Estimated by a model fitted to DFT

Compound; Method; Remark; Result
cubic PtAl(100)/fcc Rh(111) junction; estimated r2SCAN+rVV10; -; work of separation per unit area 3.67 J/m^2
Hf(0001) coating on Sr2TiO4(001); estimated r2SCAN+rVV10; this method failed a lab check: a work of adhesion's change between two substrates; interface separation energy 1.67 J/m^2
I41md NbAs(001) on Pnma Ni2Si(100); estimated r2SCAN+rVV10; -; work of separation per unit area 4.51 J/m^2
Ir(111) coating on ZrN(110); estimated r2SCAN+rVV10; this method has passed no lab check, and failed one on pairs that react; interface separation energy 3.93 J/m^2
cubic RuAl(110)/tetragonal AgAlSe2(101) junction; estimated r2SCAN+rVV10; this method failed a lab check: work of separation; work of separation per unit area 1.65 J/m^2
hexagonal Sm(0001)/hexagonal Pd2Si(11-21) junction; estimated r2SCAN+rVV10; -; work of separation per unit area 3.01 J/m^2
cubic Cu3Au(111)/hexagonal PbI2(0001) [4H polytype] junction; estimated r2SCAN+rVV10; this method failed a lab check: work of separation; work of separation per unit area 0.43 J/m^2
C15 YPt2(100)/L12 CuAu3(110) junction; estimated r2SCAN+rVV10; -; work of separation per unit area 3.32 J/m^2
Ru(0001) coating on α-cristobalite-type SiO2(001); estimated r2SCAN+rVV10; this method failed a lab check: a work of adhesion's change between two substrates; interface separation energy 2.11 J/m^2
Pnma Ca2GeO4(100) on I4/mmm Sr4P2O(110); estimated r2SCAN+rVV10; -; work of separation per unit area 1 J/m^2
antiperovskite Ti3AlN(100)/cubic LaZn(110) junction; estimated r2SCAN+rVV10; -; work of separation per unit area 2.15 J/m^2
cubic TbHg(110)/tetragonal CuBSe2(103) junction; estimated r2SCAN+rVV10; this method failed a lab check: work of separation; work of separation per unit area 1.9 J/m^2